Machine-learning estimates, not calculations

[ML-predicted r2SCAN] SiC, As_Si–V_Si pair [-2], 3C: migration barrier = 3.3 eV
[ML-estimated r2SCAN] α-Al2O3, Cr interstitial carrying total charge 0: kinetic barrier to long-range diffusion = 3.02 eV